# Machine-learning estimates for known or invented materials

## monoclinic Ac3Ni2MoO12 (C2/c, monoclinic)
ML-PBEsol+U results
ionic permittivity: 15.6

## Ta2O5 (Cmcm)
ML-r2SCAN meta-GGA results
ionic permittivity: 11.7